Estimates from a network trained on simulations for possibly hypothetical materials (not simulated directly)

lithium nickel niobium oxide (LiNiNbO4) (C2/m) / ML-r²SCAN+U / modulus of elasticity 136 GPa
strontium palladium antimonide (Sr6PdSb2) (P-62m) / ML-r²SCAN+rVV10 / modulus of elasticity 42.8 GPa
osmium vanadium selenide (OsV2Se) (P21/c) / ML-DFT-PBEsol / modulus of elasticity 186 GPa
Y2Hf2SiCN2 (R3m) / ML-DFT-r2SCAN / modulus of elasticity 279 GPa
Ba3Nb12Fe6Sn6C10 (I4/mmm) / ML-DFT-r2SCAN / modulus of elasticity 143 GPa
WSi12Ni6 (Im-3m) / ML-DFT-r2SCAN / modulus of elasticity 166 GPa
silver zinc chromium selenide (Ag3ZnCr8Se16) (R3m) / ML-DFT-r2SCAN / modulus of elasticity 55 GPa
ytterbium ruthenium germanide (YbRuGe) (C2/m) / ML-DFT-r2SCAN / modulus of elasticity 116 GPa
Ag2ZnCu3 intermetallic (P63/mmc) / ML-DFT-r2SCAN / modulus of elasticity 109 GPa
Ta7Mo (R-3m) / ML-DFT-PBEsol / modulus of elasticity 177 GPa
praseodymium bismuth selenide (PrBiSe2) (R-3m) / ML-r²SCAN+D4 / modulus of elasticity 35.3 GPa
gadolinium cobalt iodide (Gd7CoI12) (P1) / ML-DFT-r2SCAN / modulus of elasticity 29.0 GPa
Sc4SbSe2 (Cmcm) / ML-DFT-r2SCAN / modulus of elasticity 94 GPa
Mg2RhGa (P63/mmc) / ML-DFT-r2SCAN / modulus of elasticity 94 GPa
nickel gallium hafnium oxide (NiGa2HfO6) (Cmmm) / ML-r²SCAN+U / modulus of elasticity 213 GPa
In3AsS3 (Pm-3m) / ML-r²SCAN+rVV10 / modulus of elasticity 101 GPa
PtRh5Sn4 (P4/mmm) / ML-DFT-r2SCAN / modulus of elasticity 142 GPa
Sr2NiGe (R3m) / ML-r²SCAN+rVV10 / modulus of elasticity 27.6 GPa
LaMg8AlSi2B5 (Amm2) / ML-DFT-r2SCAN / modulus of elasticity 146 GPa
Hf8Zn3Sb3Mo4C6 (Cm) / ML-DFT-r2SCAN / modulus of elasticity 213 GPa
Gd2MgBi4 intermetallic (P-4m2) / ML-r²SCAN+rVV10 / modulus of elasticity 72 GPa
BaLa3Zn2 (Pm) / ML-DFT-r2SCAN / modulus of elasticity 35.8 GPa
CrMnAu2 intermetallic (P4mm) / ML-DFT-r2SCAN / modulus of elasticity 115 GPa
YCo4Ni12Pd intermetallic (P3m1) / ML-DFT-r2SCAN / modulus of elasticity 214 GPa